Approximate values from a learned model for possibly hypothetical materials (not first-principles results).

At the ML-r²SCAN level, a neutral O vacancy in SrLa5Al8Th2O24 [P-4m2] (O-rich) shows a formation energy of 6.64 eV.